Estimated by a model fitted to DFT

ML-r2SCAN+rVV10 gives Pm-3m AuZn(111) on Fm-3m NbN(100) a work of separation of 1.62 J/m². ML-r2SCAN+rVV10 gives trigonal Ta2C(10-10) grown on tetragonal ZrO2(001) (remark: this method failed a lab check: work of separation) a work of separation of 2.53 J/m². ML-r2SCAN+rVV10 gives Pm-3m MgPd(100) on C2/m CoGe(110) a work of separation of 2.88 J/m². ML-r2SCAN+rVV10 gives fcc Al(110) grown on tetragonal TaAs(103) a work of separation of 1.63 J/m². ML-r2SCAN+rVV10 gives rhombohedral LaCuO3(10-14) grown on hexagonal MoC(11-20) a work of separation of 4.06 J/m². ML-r2SCAN+rVV10 predicts that Fd-3m LuRh2(111) on Fd-3m YPt2(111) has a work of separation of 4.77 J/m². ML-r2SCAN+rVV10 gives tetragonal BaSrTi2O6(100) [perovskite (110)] grown on cubic SiGe(110) a work of separation of 1.6 J/m². ML-r2SCAN+rVV10 gives hexagonal ScB2(11-20) grown on tetragonal Mn3Ga(001) a work of separation of 3.5 J/m². ML-r2SCAN+rVV10 predicts that rock-salt ThP(100) grown on cubic ZrOS(100) (remark: this method failed a lab check: work of separation) has a work of separation of 1.96 J/m². ML-r2SCAN+rVV10 predicts that orthorhombic GeS(100) grown on cubic GaSb(110) has a work of separation of 0.29 J/m². ML-r2SCAN+rVV10 predicts that cubic Fe(100) grown on cubic CdS(110) (remark: this method failed a lab check: work of separation) has a work of separation of 1.51 J/m². ML-r2SCAN+rVV10 predicts that La(001) in contact with ZrO2(−111) (baddeleyite type) (remark: this method failed a lab check: a work of adhesion's change between two substrates) has a work of separation of 1.49 J/m². ML-r2SCAN+rVV10 predicts that cubic HfB12(110) grown on trigonal TiS2(0001) (remark: this method failed a lab check: work of separation) has a work of separation of 1.75 J/m². ML-r2SCAN+rVV10 gives Im-3m W(111) on R-3m TlSbTe2(0001) (remark: this method failed a lab check: work of separation) a work of separation of 1.53 J/m². ML-r2SCAN+rVV10 gives trigonal IrGe4(0001) grown on orthorhombic BaCO3(001) (remark: this method failed a lab check: work of separation) a work of separation of 0.42 J/m². ML-r2SCAN+rVV10 predicts that cubic Co2MnGa(110) grown on sulvanite-type Cu3TaTe4(100) (remark: this method failed a lab check: work of separation) has a work of separation of 1.33 J/m².